Estimated by a model fitted to DFT

Task: estimate the surrogate HSE06 hybrid DFT result for a defect pair of Sn replacing Si and Be at an interstitial site in zinc-blende SiGe (modeled as an ordered alloy).
Answer: binding energy of the complex (positive if bound) for Fermi energy at the conduction band edge 0.19 eV

Q: What does ML-estimated r2SCAN meta-GGA give for O migration by the vacancy mechanism in CdTe (F-43m) (zinc-blende, on Te's site, paired with a vacancy of Te, charge 0)?
A: The migration barrier is 1.67 eV.